- triclinic Tl₂HgCdInSb₃O₁₄ (space group P-1, no. 2): ML-r2SCAN+rVV10 K0 157 GPa
- Zr2GaGe (space group I4/mmm): ML-r2SCAN K0 122 GPa
- orthorhombic AuIn₃₂Mn₇P₂₄ (space group Cmm2, no. 35): ML-r2SCAN+rVV10 K0 61 GPa
- orthorhombic Sc₆Ag₅Au (space group Cmmm, no. 65): ML-r2SCAN K0 92 GPa